Machine-learning estimates, not calculations

When I-42m Cu2ZnGeSe4(001) on Fm-3m CaO(100) is calculated with ML-r²SCAN+rVV10, the ideal work of separation is 0.78 J m-2.
We ran ML-r²SCAN+rVV10 on a TaSi2(10-10)/Mo5Si3(100) stack and found that its ideal work of separation is 4.56 J m-2.
When a LaMg(100)/MgB9N(0001) stack is calculated with ML-r²SCAN+rVV10 (remark: this method failed a lab check: work of separation), the ideal work of separation is 2.02 J m-2.
We ran ML-r²SCAN+rVV10 on Zr(0001) bonded to C54-type TiSi2(111) (remark: this method has passed no lab check, and failed one on pairs that react) and found that its ideal work of separation is 3.71 J m-2.
When a Ti2N(210)/Zr(10-10) stack is calculated with ML-r²SCAN+rVV10, the ideal work of separation is 3.94 J m-2.
We ran ML-r²SCAN+rVV10 on a VNi3(001)/AlF3(01-12) stack (remark: this method failed a lab check: work of separation) and found that its ideal work of separation is 0.76 J m-2.
We ran ML-r²SCAN+rVV10 on F-43m InAs(110) on P63/mmc BN(0001) and found that its ideal work of separation is 0.26 J m-2.
We ran ML-r²SCAN+rVV10 on an Yb(111)/MgO2H2(0001) stack (remark: this method failed a lab check: work of separation) and found that its ideal work of separation is 0.46 J m-2.
We ran ML-r²SCAN+rVV10 on a Rh(111)/TaC(100) stack and found that its ideal work of separation is 3.64 J m-2.
When a LaPd3(100)/FeNi(101) stack is calculated with ML-r²SCAN+rVV10, the ideal work of separation is 3.34 J m-2.
When a 4H SiC(11-20)/InNbO4(010) stack is calculated with ML-r²SCAN+rVV10, the ideal work of separation is 3.25 J m-2.
When an Yb(111)/Ga(001) stack is calculated with ML-r²SCAN+rVV10, the ideal work of separation is 2.02 J m-2.
When an YH2(111)/Pd3B(001) stack is calculated with ML-r²SCAN+rVV10, the ideal work of separation is 2.3 J m-2.
When an Ir(111)/CaTi2O4(021) stack is calculated with ML-r²SCAN+rVV10, the ideal work of separation is 3.92 J m-2.
When a Hf3Al3C5(0001)/RbNdSe2(0001) stack is calculated with ML-r²SCAN+rVV10 (remark: this method failed a lab check: work of separation), the ideal work of separation is 0.32 J m-2.
We ran ML-r²SCAN+rVV10 on Cu3Au(111) bonded to RuO2(110) (remark: this method has passed no lab check, and failed one on pairs that react) and found that its ideal work of separation is 1.7 J m-2.
When a PdGe(101)/V3S(110) stack is calculated with ML-r²SCAN+rVV10, the ideal work of separation is 2.74 J m-2.
When a TmIn3(110)/Pt2Ge3(100) stack is calculated with ML-r²SCAN+rVV10, the ideal work of separation is 2.52 J m-2.
We ran ML-r²SCAN+rVV10 on a ScSe(100)/Zn3P2(001) stack (remark: this method failed a lab check: work of separation) and found that its ideal work of separation is 0.73 J m-2.
When a CuAl2(101)/MgSb2O6(100) stack is calculated with ML-r²SCAN+rVV10 (remark: this method failed a lab check: work of separation), the ideal work of separation is 2.83 J m-2.
We ran ML-r²SCAN+rVV10 on Hf(0001) bonded to Ta-terminated Ta2N(10−11) (remark: this method has passed no lab check, and failed one on pairs that react) and found that its ideal work of separation is 4.47 J m-2.
We ran ML-r²SCAN+rVV10 on Pnma NiGe(001) on C2/m Nb2Se(001) and found that its ideal work of separation is 1.37 J m-2.
When I4/mcm Cr5B3(112) on P63/mmc Tc(10-11) is calculated with ML-r²SCAN+rVV10, the ideal work of separation is 5.77 J m-2.
We ran ML-r²SCAN+rVV10 on a Ti2AlC(0001)/bcc W(111) stack and found that its ideal work of separation is 4.33 J m-2.